Predictions of a model fitted to DFT for materials that may not exist

Task: estimate the ML-r2SCAN+rVV10 result for CsS(011) on a Nb₃Te(111) substrate (remark: this method failed a lab check).
Answer: interfacial work of separation 1.83 J/m^2

Task: estimate the ML-r2SCAN with HSE06's shift result for amorphous Al₂O₃-MgO (molar ratio 70.9:29.1) (remark: a learned potential made the glass; this method failed a lab check).
Answer: predicted optical band gap Eg from the Tauc plot 5.28 eV

Task: estimate the ML-DFT (r2SCAN) result for LaBi2O4Br (P21/c).
Answer: electron effective mass m* 0.43 m0

Task: estimate the ML-DFT (r2SCAN) result for SrTiTa₂O₈ (C2/m).
Answer: predicted energy gap 3.28 eV